Properties predicted by machine learning for possibly hypothetical materials (not simulated directly):

Within ML-r2SCAN+rVV10, BeGaSiSO₇ (space group I-4) is found to have a hole mass of 7.9 m0.